ML estimates for known or invented materials (not simulated directly).

Hf1 La2 O5 in C2/c, No. 15; ML-hybrid DFT (HSE06); high-frequency dielectric constant 4.05